Using F$_{1.98}$H$_{0.02}$Mg? Its ML-estimated band-gap energy is 11.1 electron volts.
A: AsHSe has an ML-estimated band gap of 2.39 eV.
Panel (b): Cs$_{2}$SnI$_{0.3}$Cl$_{5.7}$, room-temperature ML-estimated band gap 3.89 eV.
H2Si6O13 is described by an ML-estimated band gap of 7.11 electron-volts.